Surrogate-model predictions

crystal; symmetry; system; functional; remark; result
Y3Al5O12; Ia-3d; Ni migration by the interstitial mechanism, garnet, charge +1; ML-HSE06; -; migration barrier 0.51 eV
cubic Y2O3; -; complex formed by a W-for-Y substitution and a Zn-for-Y substitution; ML-HSE06; shallow levels aren't counted; transition level above valence band (-2/-3) 5.45 eV
beta-Si3N4; P63/m; Fe on Si's site next to interstitial O; estimated HSE06; -; binding energy (positive if they attract) (between neutral defects) 0.79 eV
2H-WSe2; P63/mmc; complex formed by an Al-for-W substitution and a Re-for-W substitution; estimated HSE06; shallow levels aren't counted; transition level above valence band (0/-1) 0.14 eV
m-ZrO2; -; complex formed by a N-for-O substitution and a Zr vacancy defect; estimated HSE06; shallow levels aren't counted; transition level above valence band (-2/-3) 2.9 eV
hexagonal GaN; -; complex formed by an Al-for-Ga substitution and an As-for-Ga substitution; ML-HSE06; -; binding energy (positive if they attract) (between neutral defects) 0.06 eV
HfO2; P21/c; vanadium migration by the interstitial mechanism, monoclinic, charge +1; ML-r²SCAN; -; migration barrier 2.81 eV
CaF2; Fm-3m; Hf on Ca's site next to Hf on Ca's site; ML-estimated HSE06; shallow levels aren't counted; transition level above valence band (+4/+3) 6.47 eV
α-quartz SiO2; P3221; Cd on Si's site next to interstitial F; estimated HSE06; shallow levels aren't counted; transition level above valence band (-1/-2) 3.45 eV
zinc-blende InP; F-43m; complex formed by a Mo-for-In substitution and Cr at an interstitial site; surrogate HSE06; -; binding energy (positive if they attract) (Mo_In(0) + Cr_i(0) → Mo_In–Cr_i(0)) 0.85 eV
La2O3; P-3m1; Co migration by the interstitial mechanism, hexagonal, charge +2; ML-predicted r²SCAN; -; migration barrier 0.93 eV
zinc-blende SiGe; F-43m; complex formed by a P-for-Si substitution and a Sn-for-Si substitution, an ordered alloy; estimated HSE06; -; binding energy (positive if they attract) (between neutral defects) 0.03 eV
zincite (ZnO); -; complex formed by a Fe-for-Zn substitution and a Na-for-Zn substitution; surrogate HSE06; -; binding energy (positive if they attract) (Fe_Zn(+1) + Na_Zn(-1) → Fe_Zn–Na_Zn(0)) 0.63 eV
wurtzite AlN; P63mc; complex formed by a Lu-for-Al substitution and a Nb-for-Al substitution; ML-predicted HSE06; -; binding energy (positive if they attract) (Lu_Al(0) + Nb_Al(0) → Lu_Al–Nb_Al(0)) 0.33 eV
TiO2; P42/mnm; Mo migration by the interstitial mechanism, rutile, charge +6; surrogate HSE06; -; migration barrier 1.26 eV
cubic Sc2O3; -; complex formed by a Nb-for-Sc substitution and Cr at an interstitial site; ML-HSE06; -; binding energy (positive if they attract) (Fermi level at the conduction band's bottom) 1.03 eV
Al2O3; C2/m; C migration by the vacancy mechanism, θ-phase, on O's site, paired with a vacancy of O, charge +2; ML-predicted r²SCAN; -; migration barrier 2.67 eV
diamond-cubic Ge; -; complex formed by substitutional Bi and substitutional Zn; ML-predicted HSE06; -; binding energy (positive if they attract) (Bi_Ge(+1) + Zn_Ge(-2) → Bi_Ge–Zn_Ge(-1)) 0.8 eV
sphalerite (ZnS); -; complex formed by a F-for-S substitution and a Ti-for-Zn substitution; ML-estimated HSE06; shallow levels aren't counted; transition level below conduction band (+2/+1) 2.05 eV
zinc-blende AlAs; F-43m; F on As's site next to Ge on Al's site; surrogate HSE06; -; binding energy (positive if they attract) (between neutral defects) 1.38 eV
GaSb; F-43m; P migration by the interstitial mechanism, zinc-blende, charge +1; surrogate r²SCAN; -; migration barrier 0.49 eV
InGaZnO4; P2/m; complex formed by a Be-for-Zn substitution and a Sr-for-Zn substitution, an ordered alloy; ML-predicted HSE06; -; binding energy (positive if they attract) (Be_Zn(0) + Sr_Zn(0) → Be_Zn–Sr_Zn(0)) 0.32 eV
zircon-type ZrSiO4; -; complex formed by an I-for-O substitution and a Mg-for-Si substitution; ML-HSE06; -; binding energy (positive if they attract) (I_O(+3) + Mg_Si(+1) → I_O–Mg_Si(+4)) 3.61 eV
SiC; F-43m; Sr migration by the vacancy mechanism, 3C, on Si's site, paired with a vacancy of Si, charge +2; surrogate HSE06; -; migration barrier 5.82 eV
2H-WS2; -; complex formed by a Cu-for-W substitution and a N-for-S substitution; estimated HSE06; -; binding energy (positive if they attract) (Cu_W(-2) + N_S(-1) → Cu_W–N_S(-3)) -0.88 eV
HfZrO4; Pc; complex formed by a F-for-O substitution and a P-for-Zr substitution, an ordered alloy; estimated HSE06; shallow levels aren't counted; transition level above valence band (-2/-4) 5.14 eV
GaAs; F-43m; W(i) migration, zinc-blende, q = +2; ML-r²SCAN; -; migration barrier 1.32 eV
zinc-blende ZnSe; F-43m; interstitial F next to interstitial Ni; estimated HSE06; shallow levels aren't counted; transition level above valence band (+1/0) 0.84 eV
monoclinic Ga2O3; -; complex formed by a Cu-for-Ga substitution and a Cu-for-Ga substitution; surrogate HSE06; -; binding energy (positive if they attract) (Cu_Ga(-2) + Cu_Ga(-1) → Cu_Ga–Cu_Ga(-3)) -0.33 eV
TiSi2; Fddd; I–vacancy pair moving on the Si sublattice, C54; ML-estimated r²SCAN; -; migration barrier 1.33 eV
MgO; Fm-3m; C on Mg's site next to S on O's site; ML-HSE06; -; binding energy (positive if they attract) (Fermi level at the conduction band's bottom) 1.99 eV
cubic In2O3; -; complex formed by Be at an interstitial site and F at an interstitial site; estimated HSE06; shallow levels aren't counted; transition level above valence band (+2/+1) 0.1 eV